Surrogate-model predictions

Q: What does ML-estimated HSE06 give for a complex of a Ba_B substitution and Be at a B site in bulk hexagonal BN?
A: The binding energy of the pair in charge state -2 is -0.72 eV.

Task: estimate the ML-predicted HSE06 result for a complex of substitutional W on the Mo sublattice and interstitial Mn in 2H-MoS2.
Answer: binding energy for W_Mo(0) + Mn_i(0) → W_Mo–Mn_i(0) 0.05 eV

Task: estimate the ML-predicted HSE06 result for an extra, interstitial chromium atom beside gallium replacing a silicon atom in 4H-SiC.
Answer: complex binding energy with E_F at the valence band's top 1.18 eV

Task: estimate the estimated HSE06 result for H on Si's site next to interstitial F in silicon.
Answer: binding energy of the 0 complex 1.42 eV